Formula  Symmetry  System  Functional  Remark  Result
AlLi5S4  P2_1/m, #11  -  ML-r2SCAN  without LO-TO splitting  highest optical phonon frequency at Γ 514 cm⁻¹
CS14  R-3m, #166  sulfur antisite on the carbon site (SC), in the growth that favours it most  ML-r2SCAN+rVV10 with HSE06 band edges  further charges may be stable  defect formation enthalpy with the Fermi energy at midgap 0.36 eV
Cr3Si2O8  Pc, #7  -  ML-r2SCAN+U  -  electron effective mass 8.3 m₀
Ba(110)–WB(112) interface  -  -  ML-r2SCAN+rVV10  this method failed a lab check  interfacial cleavage energy 2.05 J/m²